Within ML-r2SCAN, a dilute Al impurity in Cu is found to have a solution energy referenced to the solute's elemental chemical potential of -0.76 eV. largely disordered LaZr on amorphous HfSiO4 was studied in ML-r2SCAN (remark: a learned potential made the glass), where its work of adhesion W_ad for rigid separation equals 3.02 J m-2.